Compound  Symmetry  Functional  Conduction-band effective mass [m₀]
Ra<sub>3</sub>Ca<sub>4</sub>In<sub>6</sub>Pb<sub>2</sub>O<sub>18</sub>  P1  ML-r²SCAN  0.56
Ge<sub>14</sub>H<sub>14</sub>CaN<sub>2</sub>O<sub>5</sub>P<sub>2</sub>  C2/c  ML-r²SCAN+rVV10  1.22